A fitted model's guesses for known or invented materials (not first-principles results)

According to ML-r2SCAN+rVV10 with HSE06 band edges, ML SnS contacted by Hf(0001) (remark: this method failed a lab check) has an n-type SBH of 1.08 eV.
According to an ML model of a dielectric-dependent hybrid + SOC, a LaScO₃/BaTi₀.₅Ge₀.₅O₃ heterostructure, pseudomorphic on NaNbO₃(001) (remark: this method failed a lab check) has a conduction band step from LaScO₃ to BaTi₀.₅Ge₀.₅O₃ of -1.82 eV.
According to ML-r2SCAN+rVV10 with HSE06 band edges, rhombohedral BaGeF₆(011̄2) with a cubic CsAu(110) overlayer has a valence band step from BaGeF₆ to CsAu of 6.41 eV.
At the ML-HSE06 + SOC level, Cd0.75Mg0.25Se/InAs0.875P0.125 on InP(110) (remark: this method failed a lab check) shows a conduction band step from Cd₀.₇₅Mg₀.₂₅Se to InAs₀.₈₇₅P₀.₁₂₅ of -0.28 eV.
According to ML-r2SCAN+rVV10, trigonal CaMg₂N₂(0001) grown on cubic C(100) (remark: this method failed a lab check) has a separation work of 1.87 J/m².
At the ML-r²SCAN level, Ca6TiS2N4 (R-3m) shows a CBM effective mass of 0.95 m₀.
According to ML-HSE, the Zn₂Ge₂AsP₃ (001) surface (No. 5) (from the bulk band edges) has an ionization potential (IP) of 4.95 eV.
According to ML-r²SCAN, ZnNi₂Si₃ (No. 160) has an estimated VBM–CBM gap of 0.00 eV.
According to an ML model of a learned potential, amorphous Si60Y31Al9 oxide has a density (d) of 3.22 g/cm^3.
At the ML-r2SCAN+rVV10 with HSE06 band edges level, interstitial Li in Ba3Sr3Si2Se2 (P63/mmc) (in the growth that favours it most) (remark: further charges may be stable) shows a ΔH_f (E_F = E_VBM + E_g/2) of 0.55 eV.
According to ML-GGA-PBEsol, ScAu4Si (Cmmm) has a compression modulus of 147 GPa.
According to ML-HSE, La on Si's site in Ba2TiSiP4 (Fddd) (remark: further charges may be stable) has a (0/−) level relative to the valence band maximum of 0.47 eV.